Machine-learning estimates, not calculations

{"compound": "wurtzite GaN", "system": "complex of an Al atom occupying a Ga site and Sr substituting for Ga", "method": "ML-HSE06", "association energy for Al_Ga(0) + Sr_Ga(0) → Al_Ga–Sr_Ga(0) [eV]": 0.13}
{"compound": "4H-SiC", "space_group": "P63mc", "system": "Zn_Si substitutional defect next to the B-on-Si substitution", "method": "estimated HSE06", "complex binding energy, B_Si(-1) + Zn_Si(0) → B_Si–Zn_Si(-1) [eV]": 0.42}
{"compound": "HfO2", "space_group": "Pca21", "system": "F_O-Li_Hf pair", "method": "ML-predicted HSE06", "remark": "shallow levels aren't counted", "CBM-referenced depth of ε(0/-2) [eV]": 4.6}
{"compound": "zinc-blende SiGe", "space_group": "F-43m", "system": "O at an interstitial site with Na at an interstitial site as its nearest neighbour, an ordered alloy", "method": "ML-HSE06", "binding energy, neutral complex from neutral partners [eV]": 0.33}
{"compound": "cubic diamond (C)", "system": "Si_C substitutional defect directly beside Sn occupying one C site", "method": "ML-predicted HSE06", "binding energy (positive if they attract) (Si_C(0) + Sn_C(0) → Si_C–Sn_C(0)) [eV]": -3.18}
{"compound": "monoclinic ZrO2", "system": "Na_Zr-Na_i pair", "method": "ML-estimated HSE06", "binding energy for all-neutral constituents [eV]": 5.66}
{"compound": "zinc-blende ZnSe", "space_group": "F-43m", "system": "Fe_i-Li_i pair", "method": "surrogate HSE06", "binding energy of the neutral pair [eV]": 0.16}
{"compound": "rutile (TiO2)", "system": "Be on Ti's site next to Sn on Ti's site", "method": "ML-predicted HSE06", "pair binding energy (Be_Ti(-2) + Sn_Ti(0) → Be_Ti–Sn_Ti(-2)) [eV]": 0.03}
{"compound": "C-type Y2O3", "system": "Ge substituting for Y immediately neighbouring the Cl-on-O substitution", "method": "estimated HSE06", "binding energy (positive if they attract) (Cl_O(+1) + Ge_Y(+1) → Cl_O–Ge_Y(+2)) [eV]": 0.83}
{"compound": "InGaZnO4", "space_group": "P2/m", "system": "V_Ga-V_Ga pair, an ordered alloy", "method": "estimated HSE06", "charge-conserving binding energy for v_Ga(-2) + v_Ga(0) → v_Ga–v_Ga(-2) [eV]": 1.1}
{"compound": "α-quartz SiO2", "system": "Hf_Si substitution beside boron substituting for silicon", "method": "ML-estimated HSE06", "remark": "shallow levels aren't counted", "transition level above valence band (0/-1) [eV]": 2.1}
{"compound": "CaF2", "space_group": "Fm-3m", "system": "La atom at an interstitial site [+3], fluorite-type", "method": "surrogate r2SCAN", "long-range migration barrier [eV]": 2.92}
{"compound": "zinc-blende GaAs", "system": "W_Ga bound to a nearest-neighbour Ga vacancy [0]", "method": "estimated r2SCAN", "migration energy [eV]": 2.27}
{"compound": "Al2O3", "system": "Ta on interstitial sites in the +5 charge state, θ-phase", "method": "ML-estimated HSE06", "migration barrier [eV]": 2.5}
{"compound": "α-SnO", "system": "interstitial Mn and the Zr_Sn substitutional defect side by side", "method": "ML-HSE06", "association energy for Zr_Sn(0) + Mn_i(+1) → Zr_Sn–Mn_i(+1) [eV]": 0.25}
{"compound": "GaP", "system": "F_int^+1, zinc-blende", "method": "estimated HSE06", "long-range migration barrier [eV]": 1.89}